According to ML-r2SCAN, amorphous Fe0.79Hf0.17C0.04 (remark: a learned potential made the glass; the modulus is about 15% above a fully relaxed glass's) has an elastic modulus (E) of 132 GPa.
At the ML-r²SCAN+rVV10 level, amorphous Nb0.76Si0.2Ti0.04O2.38 (remark: a learned potential made the glass) shows an elastic modulus (E) of 63 GPa.
According to ML-r²SCAN+rVV10, amorphous Ge0.26Sb0.3Se0.44 (remark: a learned potential made the glass) has an elastic modulus (E) of 26.4 GPa.
At the ML-r²SCAN+rVV10 level, amorphous P0.52B0.29Ti0.19O2.115 (remark: a learned potential made the glass) shows an elastic modulus (E) of 56 GPa.
At the ML-r²SCAN+rVV10 level, amorphous Al58Sr37Si5 oxide (remark: a learned potential made the glass) shows an elastic modulus (E) of 82 GPa.
According to ML-r²SCAN+rVV10, amorphous Ta0.41Ba0.39Al0.2O1.715 (remark: a learned potential made the glass) has an elastic modulus (E) of 61 GPa.
According to ML-r²SCAN+rVV10, amorphous Si–C–H (64 at.% Si, 30 at.% C and 6 at.% H, mass density 2.543 g cm⁻³) (remark: a learned potential made the glass) has an elastic modulus (E) of 175 GPa.
At the ML-r²SCAN+rVV10 level, amorphous Sn0.54In0.22Ge0.16Si0.08O1.89 (remark: a learned potential made the glass) shows an elastic modulus (E) of 108 GPa.
At the ML-r²SCAN+rVV10 level, amorphous Si0.57N0.14O0.09H0.2 (mass density 2.371 g cm⁻³) (remark: a learned potential made the glass) shows an elastic modulus (E) of 107 GPa.
At the ML-r²SCAN+rVV10 level, amorphous W65Ta19Al16 oxide (remark: a learned potential made the glass) shows an elastic modulus (E) of 44.3 GPa.
According to ML-r²SCAN+rVV10, amorphous HfAlOxNy (Hf:Al = 55:45, O:N = 89:11) (remark: a learned potential made the glass) has an elastic modulus (E) of 160 GPa.
According to ML-r²SCAN+rVV10, amorphous La48Hf28Bi24 oxide (remark: a learned potential made the glass) has an elastic modulus (E) of 78 GPa.